Estimates for ideal, clean interfaces

With ML-estimated r2SCAN+rVV10, we obtain for P-62m Pt2Ge(10-10) on P63/mmc Hf(10-11) a work of interfacial separation of 4.78 J m-2.
With ML-estimated r2SCAN+rVV10, we obtain for a tetragonal BaSrTi2O6(110) [perovskite (100)]/cubic MgS(100) stack a work of interfacial separation of 0.92 J m-2.
Calculations on a hexagonal Sr3GaN3(10-11)/PuBr3-type DyCl3(010) stack with ML-estimated r2SCAN+rVV10 yield a work of interfacial separation of 0.5 J m-2.
With ML-estimated r2SCAN+rVV10, we obtain for a hexagonal Ru(10-10)/orthorhombic NbB(001) stack a work of interfacial separation of 6.23 J m-2.
Calculations on a bct In(001)/tetragonal ZrSiS(001) stack with ML-estimated r2SCAN+rVV10 yield a work of interfacial separation of 0.52 J m-2.
With ML-estimated r2SCAN+rVV10, we obtain for Cd(0001) on TiN(001) (rock salt structure) (remark: this method has passed no lab check, and failed one on pairs that react) a work of separation (WoS) of 0.94 J m-2.
Calculations on a tetragonal TiAl(110)/cubic Ca(111) stack with ML-estimated r2SCAN+rVV10 yield a work of interfacial separation of 1.62 J m-2.
Calculations on Pnma SrNbO3(010) on Fm-3m KI(100) with ML-estimated r2SCAN+rVV10 (remark: this method failed a lab check: work of separation) yield a work of interfacial separation of 0.46 J m-2.
Calculations on an orthorhombic Mo2C(010)/orthorhombic Zr3AlN(010) stack with ML-estimated r2SCAN+rVV10 yield a work of interfacial separation of 4.31 J m-2.
With ML-estimated r2SCAN+rVV10, we obtain for the rock salt-structured NaF(001)/TiAl(101) interface (remark: this method failed a lab check: a work of adhesion's change between two substrates) a work of separation (WoS) of 0.47 J m-2.
Calculations on the rutile-structured SnO2(101)/Ga(010) interface with ML-estimated r2SCAN+rVV10 (remark: this method failed a lab check: a work of adhesion's change between two substrates) yield a work of separation (WoS) of 2.03 J m-2.
Calculations on a hexagonal Ru(0001)/orthorhombic HfTe5(010) stack with ML-estimated r2SCAN+rVV10 yield a work of interfacial separation of 1.31 J m-2.
With ML-estimated r2SCAN+rVV10, we obtain for an orthorhombic OsP2(010)/orthorhombic ZnCl2(110) stack a work of interfacial separation of 0.81 J m-2.
Calculations on an α-V3S(110)/tetragonal SrNb4O6(001) stack with ML-estimated r2SCAN+rVV10 yield a work of interfacial separation of 1.63 J m-2.
Calculations on a cubic LiZn(100)/cubic Co2MnSi(110) stack with ML-estimated r2SCAN+rVV10 yield a work of interfacial separation of 2.35 J m-2.
Calculations on a hexagonal CuAlO2(11-20)/orthorhombic SrCO3(001) stack with ML-estimated r2SCAN+rVV10 yield a work of interfacial separation of 1.22 J m-2.